compound, space group, theory, formation energy per atom [eV/atom]
InCr3Re3S8, R3, ML-r²SCAN+rVV10, -0.69